* Au9Fe3Ga3MoZr4 (#107): ML-DFT (r2SCAN) ΔEf -0.33 eV atom⁻¹
* Cs2Te4Zn3 (#72): ML-DFT (r2SCAN) ΔEf -0.89 eV atom⁻¹
* CdCs4F12Ni3 (#166), (22-43) surface, from the bulk band edges: ML-hybrid DFT (HSE06) VBM depth below vacuum 7.37 eV
* PuAm6O12 (R-3): ML-r2SCAN+U bulk modulus 147 GPa
* Bi2CSc4 (#139): ML-DFT (r2SCAN) ΔEf -0.81 eV atom⁻¹
* rock-salt NaI (100) on an orthorhombic Rh2O3 (100) substrate: ML-r2SCAN+rVV10 with HSE06 band edges valence band step from Rh2O3 to NaI -1.07 eV
* Ba8LuGaTe2P6 (C2): ML-hybrid DFT (HSE06) predicted energy band gap 1.58 eV
* amorphous Y0.54Si0.46Ox: ML-hybrid DFT (HSE06) (remark: a learned potential made the glass) predicted electronic gap counting tail states 5.63 eV
* amorphous Si0.39P0.34Ti0.17Al0.1Ox: ML-r2SCAN+rVV10 (remark: a learned potential made the glass) Young's modulus 63 GPa
* N4NbSc2Y (#139): ML-DFT (r2SCAN) shear modulus of elasticity 165 GPa
* Lu2O7RhSb (#74): ML-DFT (r2SCAN) low-frequency dielectric constant 16.6
* Ag2C6Mg (#160): ML-DFT (r2SCAN) predicted energy band gap 0.31 eV
* Fm-3m CdF2(111) on R-3m Sr3V2O8(0001), fit 2: ML-r2SCAN+rVV10 with HSE06 band edges valence band step from Sr3V2O8 to CdF2 -3.04 eV
* cobalt phosphosulphide (CoPS) (#29), S antisite on the Co site (SCo): ML-r2SCAN with HSE06 band edges (remark: further charges may be stable) trap level Et − Ev (0/1−) 1.63 eV
* Rh3PdIn4 (R-3m), (01-18) surface: an ML model of the study of adsorption in HSE06 (starting from r2SCAN's structures) ΔE_ads(H2O) at the HSE06 level -0.31 eV
* EuSi2/AlGaN2 (10-10): ML-DFT (r2SCAN) specific interfacial energy 0.88 J/m^2